Surrogate-model predictions

According to ML-estimated r2SCAN+rVV10, platinum(110) on Ca3PN(110) (remark: this method failed a lab check: work of separation) has an interface separation energy of 3.13 J/m^2.
At the ML-estimated r2SCAN+rVV10 level, cubic gallium nitride (111)A on calcium magnesium nitride (0001) shows an interface separation energy of 2.21 J/m^2.
According to ML-estimated r2SCAN+rVV10, magnesium pyrovanadate (001) on zinc telluride (110) has an interface separation energy of 0.29 J/m^2.
According to ML-estimated r2SCAN+rVV10, lead(110) on osmium(0001) has an interface separation energy of 2.5 J/m^2.
According to ML-estimated r2SCAN+rVV10, antimony triiodide (0001) on cesium hexachloroplumbate(IV) (111) has an interface separation energy of 0.19 J/m^2.
According to ML-estimated r2SCAN+rVV10, Ir2Si(001) on hexagonal niobium nitride (10-12) has an interface separation energy of 4.7 J/m^2.
According to ML-estimated r2SCAN+rVV10, Fm-3m Ca(100) on I4/mcm Ir3Si(101) has an interface separation energy of 2.95 J/m^2.
According to ML-estimated r2SCAN+rVV10, yttrium antimonide (100) on Ca2Pt3O8(0001) (remark: this method failed a lab check: work of separation) has an interface separation energy of 1.3 J/m^2.
At the ML-estimated r2SCAN+rVV10 level, PdCoO2(01-15) on ErMg(110) shows an interface separation energy of 4.35 J/m^2.
According to ML-estimated r2SCAN+rVV10, Ir(001) on B-ended ScB2(11−21) (aluminium diboride structure) (remark: this method has passed no lab check, and failed one on pairs that react) has a work of interfacial separation per unit area of 5.89 J/m^2.
At the ML-estimated r2SCAN+rVV10 level, C2/m Ga4GeO8(20-1) on F-43m InSb(111)B shows an interface separation energy of 0.67 J/m^2.
According to ML-estimated r2SCAN+rVV10, indium(101) on niobium(111) has an interface separation energy of 2.92 J/m^2.
According to ML-estimated r2SCAN+rVV10, silver gallium sulfide (101) on calcium selenide (100) has an interface separation energy of 0.5 J/m^2.
According to ML-estimated r2SCAN+rVV10, Cmce Ga(001) on P63/mmc Pm(0001) has an interface separation energy of 2.53 J/m^2.
At the ML-estimated r2SCAN+rVV10 level, gallium(111) on manganese arsenide (10-10) shows an interface separation energy of 1.37 J/m^2.
According to ML-estimated r2SCAN+rVV10, P-3m1 Sc2C(01-11) on I41/amd Sn(101) has an interface separation energy of 2 J/m^2.
According to ML-estimated r2SCAN+rVV10, copper tantalum telluride (100) on zinc aluminum telluride (100) has an interface separation energy of 0.42 J/m^2.
At the ML-estimated r2SCAN+rVV10 level, palladium(111) on CuAl(001) shows an interface separation energy of 4.12 J/m^2.
According to ML-estimated r2SCAN+rVV10, Co2MnGa(100) on hafnium tritelluride (001) has an interface separation energy of 1.8 J/m^2.
According to ML-estimated r2SCAN+rVV10, RbNdO2(10-14) on rubidium selenide (110) has an interface separation energy of 0.41 J/m^2.
At the ML-estimated r2SCAN+rVV10 level, boron phosphide (110) on Cs2HgO2(001) shows an interface separation energy of 0.4 J/m^2.
According to ML-estimated r2SCAN+rVV10, Ta(110) on WO3(001) (monoclinic tungsten trioxide structure) (remark: this method failed a lab check: a work of adhesion's change between two substrates) has a work of interfacial separation per unit area of 2.87 J/m^2.
At the ML-estimated r2SCAN+rVV10 level, titanium carbide (100) on LaAsTe(100) (remark: this method failed a lab check: work of separation) shows an interface separation energy of 0.65 J/m^2.
At the ML-estimated r2SCAN+rVV10 level, actinium dihydride (110) on lithium(111) shows an interface separation energy of 1.04 J/m^2.